| Crystal | Symmetry | Functional | Minimum plasma frequency [eV] |
|---|---|---|---|
| CdMnPd12Ti3Zr4 | R32 | ML-DFT-r2SCAN | 2.17 |